ML estimates for possibly hypothetical materials (not first-principles results).

| crystal | theory | remark | predicted optical gap E_opt from Tauc extrapolation [eV] |
|---|---|---|---|
| amorphous B0.48Hf0.26Y0.14Al0.12O1.511N0.08 | ML-r2SCAN with HSE06's shift | a learned potential made the glass; this method failed a lab check | 5.51 |
| amorphous 69TeO2-17ZrO2-14GeO2 (mol%) | ML-r2SCAN with HSE06's shift | a learned potential made the glass; this method failed a lab check | 3.74 |
| amorphous Al0.43B0.3Si0.27O0.835N0.534 | ML-r2SCAN with HSE06's shift | a learned potential made the glass; this method failed a lab check | 5.21 |
| amorphous 29.2B2O3-54SiO2-16.8Al2O3 (mol%) | ML-r2SCAN with HSE06's shift | a learned potential made the glass; this method failed a lab check | 7.28 |
| amorphous Zr75Al17Ti8 oxide | ML-r2SCAN with HSE06's shift | a learned potential made the glass; this method failed a lab check | 4.60 |
| amorphous Al21Te11S68 | ML-r2SCAN with HSE06's shift | a learned potential made the glass; this method failed a lab check | 1.45 |
| amorphous 31.6La2O3-52.9ZrO2-15.4Sc2O3 (mol%) | ML-r2SCAN with HSE06's shift | a learned potential made the glass; this method failed a lab check | 5.23 |
| amorphous 74Al2O3-26Nb2O5 (mol%) | ML-r2SCAN with HSE06's shift | a learned potential made the glass; this method failed a lab check | 4.42 |